Machine-learning estimates, not calculations

* I4/mcm Co2B (110)/P4/mmm K2PdCl4 (100) interface: ML-estimated r2SCAN+rVV10 (remark: this method failed a lab check: work of separation) work of separation 1.08 J/m²
* Im-3m V (100)/C2/m As2Te3 (001) interface: ML-estimated r2SCAN+rVV10 (remark: this method failed a lab check: work of separation) work of separation 3.51 J/m²
* Pm-3m ScPd3 (110)/P-4m2 AlInAs2 (001) [zincblende (100)] interface: ML-estimated r2SCAN+rVV10 (remark: this method failed a lab check: work of separation) work of separation 2.33 J/m²
* P63/mmc La (0001)/I4/mmm Na3PaF8 (110) interface: ML-estimated r2SCAN+rVV10 (remark: this method failed a lab check: work of separation) work of separation 1.01 J/m²
* P63/mmc PtSn (10-10)/C2/m Gd3BiO3 (100) interface: ML-estimated r2SCAN+rVV10 (remark: this method failed a lab check: work of separation) work of separation 1.18 J/m²
* Fm-3m PbS(100) on P-4m2 AlGaAs2(100) [zincblende (110)]: ML-estimated r2SCAN+rVV10 work of separation 0.54 J/m²
* P4/mmm CuAu(001) on Pm-3m PrB6(111): ML-estimated r2SCAN+rVV10 work of separation 2.5 J/m²
* I41/a CaWO4 (101)/Fm-3m CaF2 (111) interface: ML-estimated r2SCAN+rVV10 work of separation 0.63 J/m²
* P63/mmc Ru (0001)/P21/m ZrSe3 (001) interface: ML-estimated r2SCAN+rVV10 (remark: this method failed a lab check: work of separation) work of separation 1.8 J/m²
* I-42m V3S(110) on F-43m SiGe(110): ML-estimated r2SCAN+rVV10 (remark: this method failed a lab check: work of separation) work of separation 2.45 J/m²
* P-3m1 Ag2BaS2 (10-11)/I-42d MgSiAs2 (001) interface: ML-estimated r2SCAN+rVV10 work of separation 0.43 J/m²
* Pm-3m Sc3InN (110)/Fm-3m DyH2 (111) interface: ML-estimated r2SCAN+rVV10 work of separation 1.43 J/m²